These calculated values have been blurred a little, so none is exact

According to approximate HSE06, the complex formed by O-site Cl and Al-site Ge in alpha-alumina (R-3c) has a pair binding energy (> 0 is attractive) for Fermi level in the middle of the gap of -0.22 eV.
At the approximate HSE06 level, the complex formed by a substitutional Ga atom and a Fe interstitial in diamond cubic silicon shows a pair binding energy (> 0 is attractive) for neutral defects of 1.16 eV.
According to approximate r2SCAN, N hopping between interstitial positions in HfSiO4 (hafnium silicate) (I4_1/amd) (zircon-type, 3+ charge state) has a 3D migration barrier of 2.31 eV.
According to approximate r2SCAN, H hopping between interstitial positions in LaAlO3 (lanthanum aluminate) (R-3c) (rhombohedral, 1- charge state) has an Em in the (0 0 1) plane of 1.06 eV.
At the approximate HSE06 level, the complex formed by O-site F and Mg-site Sc in periclase (magnesium oxide) shows a pair binding energy (> 0 is attractive) for neutral defects of 0.32 eV.
According to approximate HSE06, the complex formed by O-site C and an O monovacancy in alpha-quartz silica (P3_221) (remark: C_O–v_O(-1) has rearranged away from the named sites; C_O–v_O(-2) has rearranged away from the named sites) has a (−/2−) CTL above the VBM of 6.25 eV.
According to approximate HSE06, the complex formed by Ge-site Ga and Ge-site Ga in rutile germanium dioxide has a (0/−) CTL above the VBM of 0.17 eV.
According to approximate HSE06, Ca-site La in fluorite calcium fluoride (remark: the host may rearrange around La_Ca(-1)) has a (0/−) CTL above the VBM of 8.74 eV.